A fitted model's guesses for materials that may not exist.

crystal  functional  remark  result
LaScO3/Ba0.5Pb0.5Hf0.25Sn0.75O3 heterojunction, pseudomorphic on LaScO3(001)  an ML model of a dielectric-dependent hybrid with spin–orbit coupling  this method failed a lab check  valence band discontinuity ΔE_v (positive if higher in LaScO3) -0.1 eV
β-In0.5Ga1.5O3/β-AlGaO3 on β-Al0.5Ga1.5O3(010)  an ML model of a dielectric-dependent hybrid with spin–orbit coupling  this method failed a lab check  valence band discontinuity ΔE_v (positive if higher in β-In0.5Ga1.5O3) 0.1 eV